crystal & space group & theory & bulk elastic modulus [GPa] \\
\hline
PaTi3FeN5 & P63mc & ML-r²SCAN & 244 \\
orthorhombic ordered Hf$_8$Si$_{4.5}$Ge$_{0.5}$ & Cmc2$_1$ & ML-r²SCAN & 149 \\
triclinic Sn$_3$AsOH$_{11}$ & P1 & ML-r²SCAN & 8 \\
orthorhombic Zr$_2$Hg$_3$Sn$_5$ & Cmc2$_1$ & ML-r²SCAN & 68 \\